Machine-learning estimates, not calculations

a marcasite-type NiSb2 (010)/hexagonal Y5Ge3 (10-10) junction was studied in ML-r2SCAN+rVV10, where its work of separation equals 2.06 J/m^2.